Surrogate-model predictions

Compound & Functional & Remark & W_sep [J/m²] \\
\hline
Mo(110)/Nb2C(01−12) (anti-CdI2 type) & ML-r²SCAN+rVV10 & this method has passed no lab check, and failed one on pairs that react & 3.99 \\
Y(0001)/Li2SiO3(100) (lithium metasilicate type) & ML-r²SCAN+rVV10 & this method failed a lab check: a work of adhesion's change between two substrates & 0.73 \\
tetragonal Fe2B(001) on a CaCu5-type YCo5(10-10) substrate & ML-r²SCAN+rVV10 & - & 4.47 \\
tetragonal AlInP2(100) [zincblende (110)] on a tetragonal Tb2O2Te(103) substrate & ML-r²SCAN+rVV10 & - & 1.01 \\
Im-3m W(100) on F-43m CdTe(110) & ML-r²SCAN+rVV10 & this method failed a lab check: work of separation & 2.16 \\
Im-3m Mo(100) on P6/mmm ScB2(0001) & ML-r²SCAN+rVV10 & - & 5.95 \\
P-3c1 Mg4Nb2O9(0001) on Pnma GeSe(100) & ML-r²SCAN+rVV10 & - & 0.56 \\
P63/mmc Ru(0001) on Fm-3m ThN(100) & ML-r²SCAN+rVV10 & - & 2.93 \\